Recall that the ML-estimated thermionic work function of Ca3CdO is 2.7 eV.

Keep in mind that the ML-estimated work function of VLi$_{3}$RbSeF$_{7}$ is 4.45 eV.

AlAs3Ca2Li2 is characterized by a room-temperature ML-estimated work function of 3.4 electron-volts.

In what follows, the ML-estimated work function of Pt$_{2}$Bi is taken as 3.85 eV.